compound, space group, system, theory, remark, result
P1 Re1 Ru1, Pnma, -, ML-r²SCAN, -, predicted bandgap 0.00 eV
vanadium(110) on wolframite-type indium tantalate (010), -, -, ML-r2SCAN+rVV10 with HSE06 band edges, -, ΦBn 1.08 eV
C8H6EuVO8, P-1, -, ML-r2SCAN+rVV10, -, predicted bandgap 0.27 eV
film of P-31m strontium metaantimonate (11-20) on R3m molybdenum disulfide (0001), -, -, ML-r2SCAN+rVV10, this method failed a lab check, interfacial work of separation 0.32 J/m²
ScSi2, P6/mmm, "neutral Sc vacancy, Sc-rich", ML-r²SCAN, -, formation energy E_f 2.67 eV
Ni1 S6 Ti3, I4_1/amd, -, ML-r²SCAN, -, modulus of rigidity 46.4 GPa
Al1 Pd1 Ru1 Ti1, P4mm, -, ML-r²SCAN, -, modulus of rigidity 81 GPa
ZrCu5 on top of aluminum antimonide (110), -, -, ML-r²SCAN, -, γ_int 0.61 J/m²
Al9 Co3 Pt2 Ru1 Sc4, R-3m, -, ML-r²SCAN, -, predicted bandgap 0.00 eV
B1 Ti3, P2/m, -, ML-r²SCAN, -, predicted bandgap 0.00 eV
NiPd(BO3)2, R-3, "(01-12) surface, from the bulk band edges", ML-HSE06, -, ionization potential (IP) 8.78 eV
"SiO2–MgO–WO3 glass (55 mol% SiO2, 23 mol% MgO, 22 mol% WO3)", -, -, ML-r2SCAN+rVV10, a learned potential made the glass, density 3.55 g/cc
Cu1 Ge1 Te4 Y1 Zn1, I-4, -, "ML-HSE06 with spin-orbit coupling where it matters, over all directions", -, effective mass of electrons 0.45 m_e
Li3MgAuO2, Imma, -, ML-r²SCAN, -, ΔEf -1.74 eV atom⁻¹
GeO2-Al2O3 glass (molar ratio 88.3:11.7), -, -, ML-r²SCAN, a learned potential made the glass, predicted Eg including tail states 3.64 eV
RbSrNb2O6, Pma2, -, ML-r²SCAN, -, ΔEf -2.96 eV atom⁻¹